Approximate values from a learned model for real and hypothetical materials.

We ran ML-DFT-r2SCAN on BaAlLaO4 [Cm] and found that its cell volume per atom is 14.8 Å^3/atom.
We ran ML-DFT-r2SCAN on HfRhP2 [Cmcm] and found that its longitudinal elastic wave velocity (vl) is 5.46 km/s.
We ran ML-DFT-r2SCAN on Cs4Zr2Zn45Ni4S2 [C2/m] and found that its perceptual lightness L* is 81.6.
We ran ML-DFT-r2SCAN on InTiTaO6 [P21/c] and found that its minimal lattice thermal conductivity (k_min) is 1.48 W/m-K.